Surrogate-model predictions

{"compound": "2H-AlN", "system": "O replacing a N atom beside I on the N site", "method": "estimated HSE06", "remark": "shallow levels aren't counted", "+3/+1 level relative to the VBM [eV]": 3.64}
{"compound": "monoclinic ZrO2", "system": "Cr_i interstitial beside Sn substituting for Zr", "method": "estimated HSE06", "remark": "shallow levels aren't counted", "position of the -1/-2 level above the VBM [eV]": 4.36}
{"compound": "4H-SiC", "space_group": "P63mc", "system": "one O atom in an interstitial position directly beside the Ag_C substitutional defect", "method": "estimated HSE06", "remark": "shallow levels aren't counted", "ε(-2/-3) referenced to the valence band edge [eV]": 2.97}
{"compound": "silicon", "system": "Y_Si substitution beside Au in place of one Si atom", "method": "ML-estimated HSE06", "remark": "shallow levels aren't counted", "+1/0 charge-state transition energy above the VBM [eV]": 0.27}